Machine-learning estimates, not calculations

{"formula": "P-6m2 NbN(10-10) on Pmmn Cu3Al(001)", "xc": "estimated r2SCAN+rVV10", "work of separation (WoS) [J/m^2]": 1.9}
{"formula": "Cmcm TaB(111) on F-43m ScNiBi(110)", "xc": "estimated r2SCAN+rVV10", "remark": "this method failed a lab check: work of separation", "work of separation (WoS) [J/m^2]": 2.92}